{"formula": "InGa2As2P", "sg": "Cmc21", "case": "As-site vacancy", "xc": "ML-DD-RSH-CAM", "remark": "further charges may be stable", "transition level ε(+/0) measured from the VBM [eV]": 0.93}
{"formula": "CsMgAuS2 (010) surface", "sg": "Cmme", "case": "from the bulk band edges", "xc": "ML-r2SCAN+rVV10", "ionization potential [eV]": 2.87}
{"formula": "LaLuO3", "sg": "C2/c", "xc": "ML-r2SCAN+U and HSE06", "low-frequency dielectric constant": 24.7}
{"formula": "HgFeSiO4(OAg)", "sg": "P-3", "xc": "ML-PBEsol", "enthalpy of formation [eV per atom]": -1.38}
{"formula": "Au4Zn5 (10-10) surface", "sg": "P6222", "xc": "ML-r2SCAN", "work function [eV]": 4.59}
{"formula": "NdTi2Sb3Te", "sg": "Cc", "xc": "ML-HSE06", "remark": "4f levels left out", "estimated electronic band gap [eV]": 0.00}
{"formula": "SnO(001) covered by Ba2OTe(001)", "xc": "ML-r2SCAN+rVV10 with HSE06 band edges", "ΔEv (film relative to the substrate) [eV]": -0.41}
{"formula": "double-layer CrSBr", "xc": "ML-r2SCAN+rVV10", "remark": "this method failed a lab check", "interfacial work of separation [J m⁻²]": 0.239}
{"formula": "USbN", "sg": "P4/nmm", "xc": "ML-HSE06", "estimated electronic band gap [eV]": 0.00}
{"formula": "SmGa2GePbAu7", "sg": "P63/mmc", "xc": "ML-r2SCAN", "rigidity modulus [GPa]": 22.2}
{"formula": "amorphous Fe94Nb4W2 oxide", "xc": "ML-r2SCAN+rVV10", "remark": "a learned potential made the glass", "volumetric mass density [g/cm3]": 5.23}
{"formula": "AuYPbSeTe2", "sg": "Cmcm", "xc": "ML-r2SCAN", "electron band mass [mₑ]": 0.39}
{"formula": "Mo–Ni–B metallic glass (73 at.% Mo, 12 at.% Ni and 15 at.% B)", "xc": "ML-r2SCAN", "remark": "a learned potential made the glass; the modulus is about 15% above a fully relaxed glass's", "elastic modulus [GPa]": 194}
{"formula": "Sr3Ga3SbSi2O14", "sg": "P321", "case": "Mn dopant on a Ga site", "xc": "ML-r2SCAN with HSE06 band edges", "remark": "further charges may be stable", "transition level ε(+/0) measured from the VBM [eV]": 2.50}
{"formula": "VSi2O6", "sg": "C2", "xc": "ML-HSE06", "high-frequency dielectric constant": 2.96}
{"formula": "β-Ga2O3/β-AlIn0.25Ga0.75O3, coherently strained to (001)-oriented β-In0.25Ga1.75O3", "xc": "an ML model of a dielectric-dependent hybrid with spin–orbit coupling", "remark": "this method failed a lab check", "ΔEv (first layer relative to the second layer) [eV]": 0.17}
{"formula": "a-Hf-Si-O-N (cation ratio Hf:Si = 93:7, N/(N+O) = 0.5)", "xc": "ML-r2SCAN+rVV10", "remark": "a learned potential made the glass", "energy of formation ΔEf [eV per atom]": -2.64}
{"formula": "AlAs3O9", "sg": "C2/c", "case": "interstitial O, in the growth that favours it most", "xc": "ML-r2SCAN with HSE06 band edges", "remark": "further charges may be stable", "formation energy with the Fermi level at midgap [eV]": 3.06}
{"formula": "Mn2Au(001)/XeF3(11-1) stack", "xc": "ML-r2SCAN+rVV10", "remark": "this method failed a lab check", "separation work [J m⁻²]": 4.83}
{"formula": "C10H16O5", "sg": "P1", "xc": "ML-HSE06", "estimated electronic band gap [eV]": 6.53}
{"formula": "SrCa2ZnIr3", "sg": "Immm", "xc": "ML-r2SCAN", "bulk modulus [GPa]": 90}
{"formula": "NaCd3 (210) surface", "sg": "Fm-3m", "xc": "ML-r2SCAN+rVV10", "work function [eV]": 3.27}
{"formula": "ZnS (100) surface", "sg": "F-43m", "xc": "an ML model of the study of adsorption in HSE06+D4 (starting from r2SCAN+rVV10's structures)", "O adsorption energy (HSE06+D4) [eV]": 2.33}
{"formula": "Hf3PtC (11-23) surface", "sg": "R-3c", "xc": "ML-r2SCAN", "work function [eV]": 3.88}
{"formula": "Ti2InAgSbPt", "sg": "I-42d", "case": "at 300 K", "xc": "ML-r2SCAN", "lattice thermal conductivity without isotope scattering [W m-1 K-1]": 5.3}
{"formula": "Zr5PdSb3", "sg": "P63/mcm", "xc": "ML-r2SCAN", "rigidity modulus [GPa]": 61}
{"formula": "Nb3HC2O", "sg": "P-3m1", "xc": "ML-r2SCAN", "estimated electronic band gap [eV]": 0.00}
{"formula": "a-HfZrBiOx (Hf:Zr:Bi = 45:39:16)", "xc": "ML-r2SCAN+rVV10", "remark": "a learned potential made the glass", "elastic modulus [GPa]": 123}
{"formula": "RbLiC2", "sg": "P4/nmm", "xc": "ML-r2SCAN", "mean linear CTE at room temperature [ppm/K]": 30.0}
{"formula": "amorphous Al2O3–Mo3La interface", "xc": "ML-r2SCAN", "remark": "a learned potential made the glass; this method failed a lab check", "effective work function [eV]": 3.44}
{"formula": "IrGa on Ge(110)", "xc": "ML-r2SCAN", "energy per unit interface area [J m⁻²]": 0.57}
{"formula": "Sc6SeO12", "sg": "R-3", "xc": "ML-HSE06", "estimated electronic band gap [eV]": 4.37}